Estimated by a model fitted to DFT

Compound	Method	Remark	W_sep [J/m^2]
P63/mmc Tl(10-10) on I41/a SrZnF4(001)	ML-estimated r2SCAN+rVV10	this method failed a lab check: work of separation	0.3
P-3m1 Ta2C(0001) on P-3m1 SnSe2(0001)	ML-estimated r2SCAN+rVV10	this method failed a lab check: work of separation	3.8
lanthanum(111) on silica(0001) (quartz structure)	ML-estimated r2SCAN+rVV10	this method failed a lab check: a work of adhesion's change between two substrates	0.4
Fm-3m LaSe(100) on P4/nmm LaCuOS(102)	ML-estimated r2SCAN+rVV10	this method failed a lab check: work of separation	0.8
Fm-3m VH2(111) on I4/mcm Nb5Si3(110)	ML-estimated r2SCAN+rVV10	-	3.2
W(110) on RhSi(110) (FeSi structure)	ML-estimated r2SCAN+rVV10	this method has passed no lab check, and failed one on pairs that react	4
holmium(10-10)/YIr2(110)	ML-estimated r2SCAN+rVV10	-	4.2
K3OI(110)/magnesium telluride (11-20)	ML-estimated r2SCAN+rVV10	-	0.2
ZrRu(111)/SrMg2As2(10-11)	ML-estimated r2SCAN+rVV10	this method failed a lab check: work of separation	2.2
aluminum arsenide (110)/Rb2PtC2(10-10)	ML-estimated r2SCAN+rVV10	-	0.3
P-3m1 PtSe2(0001) on Pmc21 InGaN2(010) [wurtzite (10-10)]	ML-estimated r2SCAN+rVV10	this method failed a lab check: work of separation	0.7
titanium monosilicide (001)/AuZn(110)	ML-estimated r2SCAN+rVV10	-	2.5
tungsten ditelluride (001)/palladium monosilicide (111)	ML-estimated r2SCAN+rVV10	-	1
palladium monosilicide (111)/rock-salt niobium nitride (100)	ML-estimated r2SCAN+rVV10	-	1.8
scandium monosulfide (100)/BaPd(111)	ML-estimated r2SCAN+rVV10	-	0.8
lead selenide (100)/hexagonal cadmium selenide (10-10)	ML-estimated r2SCAN+rVV10	-	0.4
Pnnm Pd2B(010) on Pbcn Mo2C(111)	ML-estimated r2SCAN+rVV10	-	3.6
beryllium(0001) on yttrium fluoride (010) (β-YF3 type)	ML-estimated r2SCAN+rVV10	this method failed a lab check: a work of adhesion's change between two substrates	0.3
Pm-3m FeRh(100) on R-3c Ti2O3(11-20)	ML-estimated r2SCAN+rVV10	-	2.7
tungsten mononitride (10-10)/Na2PtO2(011)	ML-estimated r2SCAN+rVV10	this method failed a lab check: work of separation	0.8
NdGa2(0001)/indium phosphide (110)	ML-estimated r2SCAN+rVV10	this method failed a lab check: work of separation	2
P-3m1 Ti2O(10-10) on I4/mmm K2MgH4(001)	ML-estimated r2SCAN+rVV10	this method failed a lab check: work of separation	0.8
Y3Ge5(010)/tantalum nitride (10-10) (P-6m2)	ML-estimated r2SCAN+rVV10	-	1.5
Pm-3m YAg(110) on Pm-3m TmMg(110)	ML-estimated r2SCAN+rVV10	-	2.3